Properties predicted by machine learning for possibly hypothetical materials.

bilayer Ta2Te3 was studied in ML-r²SCAN+rVV10 (remark: this method failed a lab check), where its work of separation equals 0.352 J m⁻².
Within ML-HSE06 + spin-orbit coupling, In0.4375Ga0.5625As/InP on GaAs(001) (remark: this method failed a lab check) is found to have an electron barrier from In0.4375Ga0.5625As into InP of 0.19 eV.
A neutral monovacancy (VS) in S (P3_121, no. 152) (in the sulfur-rich limit) was studied in ML-r²SCAN+rVV10, where its E_f equals 0.85 eV.
Within ML-r2SCAN, Ti2Rh2Sn (P4/mbm) is found to have a ΔHf of -0.72 eV/atom.
Within ML-r2SCAN, BaSrMgTeO6 (F-43m) (at 300 K) is found to have an isotope-pure lattice thermal conductivity (LTC) of 2.94 W/(m K).
Within ML-r2SCAN, Sn2LaRbTe2O12 (P312, no. 149) (temperature: 300) is found to have an isotopically pure average lattice thermal conductivity at 300 K (r2SCAN, BTE) of 4.4 W/(m K).
Cu2TiO4 (R-3) was studied in ML-r²SCAN+U, where its electron effective mass m* equals 9.5 mₑ.
Within an ML model of the study of adsorption in HSE06 (starting from r²SCAN+rVV10's structures), Sb2SiSe4(120) (P4_2/m, no. 84) is found to have a HSE06 ΔE_ads(S) of 0.40 eV.
Within ML-HSE06, an O substitutional on N (ON) in Be4MgN4 (R-3m, no. 166) (remark: further charges may be stable) is found to have a (+1/0) donor level above the valence band of 2.49 eV.
Rb3Li3Y2F12 (Ia-3d) was studied in ML-r²SCAN+U, where its ΔHf equals -3.64 eV/atom.
Within ML-r2SCAN, amorphous Ge90La10 oxynitride with 22% N (remark: a learned potential made the glass) is found to have an estimated E_gap (incl. tail states) of 2.77 eV.
Within ML-r²SCAN with HSE06 band edges, Ga on Sn's site in MgBeSn2P4 (I-4) (remark: further charges may be stable) is found to have a (0/-1) acceptor level above the valence band of 0.06 eV.
Si(110) contacted by TmAu(110) was studied in ML-r²SCAN+rVV10 with HSE06 band edges (remark: this method failed a lab check; 4f levels left out), where its electron injection barrier equals 0.55 eV.
a K0.5Na0.5TaO3/Ba0.5Pb0.5TiO3 heterostructure, (001) orientation, at the in-plane lattice constant of YInO3 was studied in an ML model of a dielectric-dependent hybrid + spin-orbit coupling (remark: this method failed a lab check), where its electron barrier from K0.5Na0.5TaO3 into Ba0.5Pb0.5TiO3 equals -0.36 eV.
MgSi3C2N2 (Pmn2_1, no. 31) was studied in ML-HSE06, where its estimated bandgap equals 3.71 eV.
Within ML-r²SCAN+rVV10, amorphous B17Si13.4Sn5.8O63.8 (remark: a learned potential made the glass) is found to have a density of 2.74 g/cm3.
Within ML-HSE06, Pt3Y2LaSb3 (P3m1, no. 156) is found to have an estimated bandgap of 0.20 eV.
ScAgSe2(211) (I-42d, no. 122) was studied in ML-r²SCAN+rVV10, where its E_surf equals 0.59 J m⁻².
Within ML-HSE06 on a learned potential's paths, O migration by the interstitial mechanism in Rb2ZrO3 (Cmcm) (path: the easiest) is found to have a diffusion energy barrier of 0.93 eV.
A native O interstitial (O_{i}) in TaO4B (Imma, no. 74) was studied in ML-DD-RSH-CAM (remark: further charges may be stable), where its (0/-1) acceptor level above the valence band equals 3.55 eV.
Co4Mg(10-11) (P6_3/mmc, no. 194) was studied in ML-r²SCAN+rVV10, where its E_surf equals 2.16 J m⁻².
a-Al0.9P0.1O1.6/4H-SiC was studied in ML-r²SCAN with hybrid band edges (remark: a learned potential made the glass; this method failed a lab check), where its ΔEc (Al0.9P0.1O1.6 minus 4H-SiC) equals 1.34 eV.
Within an ML model of a learned potential, amorphous Si32.3La2.8O57.1N7.8 is found to have a density of 2.68 g/cm3.
Within ML-HSE06, a Sr substitutional on Ba (SrBa) in BaSe (F-43m, no. 216) (remark: further charges may be stable) is found to have a (0/-1) acceptor level above the valence band of 3.61 eV.